AgAl(SeO4)2 in #12
functional: ML-DFT (r2SCAN)
estimated bandgap: 2.35 eV